# Machine-learning estimates for real and hypothetical materials

In0.625Al0.25Ga0.125As/AlAs0.375P0.625 on InP(001) / ML-HSE06+SOC (remark: this method failed a lab check) / electron barrier from the first layer into the second: 0.17 eV
Sn3Tb2Zn2 (#63), (190) surface plane / ML-r²SCAN / work function: 4.09 eV
LiCu2Si (Fm-3m), (111) surface / ML-r²SCAN / work function: 3.08 eV
CoLiS2 (#164), neutral sulfur vacancy (VS), S-rich conditions / ML-r²SCAN / defect formation energy: 2.60 eV
NaSbF4 (P21/c) / ML-r2SCAN+rVV10 / shear modulus: 12.0 GPa
Ca2O10Si2SnTi (#2), oxygen vacancy (VO) / ML-DD-RSH-CAM (remark: further charges may be stable) / transition level above valence band (+1/0): 5.34 eV
Bi2Nb4O13 (#5), (100) surface plane, from the bulk band edges / ML-r²SCAN / ionization energy: 6.93 eV
TiFe/3C-SiC (100) / ML-r²SCAN / interface energy: 1.76 J/m²
MgN2Pu (#12), (021) surface plane, from the bulk band edges / ML-HSE06 / ionization energy: 3.85 eV
C15H13N3OS2 (#2), fluorine incorporated on the oxygen sublattice (FO) / ML-HSE06 (remark: further charges may be stable) / transition level above valence band (+1/0): 1.06 eV
ordered InSb0.25P0.75 (#115), tin incorporated on the indium sublattice (SnIn) / ML-r2SCAN+rVV10 with HSE06 band edges (remark: further charges may be stable) / transition level above valence band (+1/0): 0.62 eV
Cs3Sr4 (#115) / ML-r²SCAN / bulk modulus: 8.0 GPa
SnO2-SiO2-MgO glass (16 mol% SiO2 and 9 mol% MgO, balance SnO2) / ML-r²SCAN (remark: a learned potential made the glass) / static dielectric constant: 12.7
La2NiInO6 (P21/c) / ML-r2SCAN+U / hole mass: 1.23 m_e
HfIr2 (#65), (100) surface plane / ML-r²SCAN / work function: 4.61 eV
B20Fe69P11 glass / ML-r²SCAN (remark: a learned potential made the glass; the modulus is about 15% above a fully relaxed glass's) / Young's modulus: 176 GPa